Estimated by a model fitted to DFT

| Formula | Case | Functional | Remark | Transition level above valence band (+2/0) [eV] |
|---|---|---|---|---|
| alpha-aluminum(III) oxide | F(O)–Li(i) complex | ML-HSE | shallow levels aren't counted | 6.6 |